Estimated by a model fitted to DFT

crystal  symmetry  case  method  result
ZrO2  -  Cr interstitial [+2], monoclinic  ML-estimated HSE06  migration energy 2.64 eV
LiTaO3  R3c  migration of interstitial iron, rhombohedral, charge +3  ML-r2SCAN  migration energy 1.89 eV
GeO2  -  interstitial Fe in the +1 charge state, rutile  surrogate HSE06  rate-limiting migration barrier 0.37 eV
ZnTe  F-43m  +2 state of Ga substituting Te and migrating via a Te vacancy, zinc-blende  surrogate r2SCAN  migration barrier 1.42 eV
garnet Y3Al5O12  -  interstitially diffusing Br in charge state -1  surrogate r2SCAN  migration barrier 1.07 eV
TiO2  P42/mnm  Cu_Ti with a neighbouring V_Ti in charge state -6, rutile  ML-r2SCAN  migration barrier 1.6 eV
ZrSiO4  I41/amd  Ag interstitial with charge +2, zircon-type  ML-r2SCAN  hopping barrier for long-range diffusion 0.23 eV
Si3N4  -  Sc(i), q = +1, β-phase  ML-HSE06  migration barrier 0.37 eV
La2O3  P-3m1  interstitial Br diffusion, hexagonal, charge +1  ML-r2SCAN  migration energy 1.07 eV
InP  F-43m  He migration by the interstitial mechanism, zinc-blende, charge 0  ML-r2SCAN  migration barrier 0.87 eV
SiC  P63mc  interstitially diffusing N [+1], 4H  surrogate r2SCAN  migration enthalpy 2.43 eV
rhombohedral YOF  -  Au_int^+1  surrogate HSE06  long-range migration barrier 1.17 eV
tetragonal stannous oxide  -  vanadium interstitial migration, charge state +2  ML-estimated DFT-r2SCAN  migration barrier 1.05 eV
zinc-blende ZnS  -  Ti_int with charge +4  surrogate r2SCAN  migration barrier 1.95 eV
Y2O3  Ia-3  interstitial Cl diffusion, bixbyite, charge +3  estimated r2SCAN  kinetic barrier to long-range diffusion 1.98 eV
WS2  P63/mmc  In migration by the interstitial mechanism, bulk 2H, charge +1  ML-r2SCAN  energy barrier for diffusion (excluding formation) 1.43 eV
HfZrO4  -  Fe_int [+3], ordered ferroelectric  ML-predicted HSE06  diffusion barrier 2.45 eV
CdTe  -  Sn_int carrying total charge +2, zinc-blende  surrogate r2SCAN  kinetic barrier to long-range diffusion 0.9 eV
SnO2  P42/mnm  Pd_i, q = +4, rutile  ML-estimated r2SCAN  energy barrier for diffusion (excluding formation) 1.49 eV
zinc-blende GaP  -  interstitial Ru atoms carrying total charge +2  ML-estimated r2SCAN  energy barrier for diffusion (excluding formation) 1.4 eV
C  -  Ga_C–V_C complex carrying total charge 0, diamond-cubic  estimated r2SCAN  hopping barrier for long-range diffusion 8.14 eV
Ga2O3  C2/m  Ba_Ga–V_Ga pair [-4], β-phase  surrogate HSE06  long-range migration barrier 2.39 eV
NiSi  -  Cu(Si) diffusing via V(Si), orthorhombic  ML-predicted r2SCAN  migration barrier 1.66 eV
Sc2O3  Ia-3  Co migration by the interstitial mechanism, bixbyite, charge 0  estimated r2SCAN  migration barrier 0.97 eV
Si  -  Cd(i) in charge state 0, diamond-cubic  ML-HSE06  migration enthalpy 0.92 eV
Al2O3  R-3c  Si_int with charge +2, corundum  estimated HSE06  migration enthalpy 2.5 eV
Ge  Fd-3m  -1 state of Sb(Ge) diffusing via V(Ge), diamond-cubic  ML-r2SCAN  long-range migration barrier 1.01 eV
rhombohedral LaAlO3  -  interstitial Bi, q = +3  surrogate HSE06  rate-limiting migration barrier 1.68 eV
ZnSe  F-43m  migration of interstitial Ni, zinc-blende, charge +2  estimated r2SCAN  migration barrier 0.56 eV
SiO2  -  Ge_i(+4), α-quartz  estimated r2SCAN  migration enthalpy 0.64 eV
In2O3  Ia-3  vacancy-mediated Ta diffusion, bixbyite, on In's site, paired with a vacancy of In, charge -1  ML-predicted r2SCAN  kinetic barrier to long-range diffusion 3.18 eV
hafnon, HfSiO4  -  S_i in charge state 0  ML-HSE06  migration barrier 0.58 eV